Surrogate-model predictions

At the surrogate r2SCAN+rVV10 level, a TiGa₃ (112) (I4/mmm)/MgPd (110) (Pm-3m) junction shows an interfacial work of separation of 2.45 J/m2.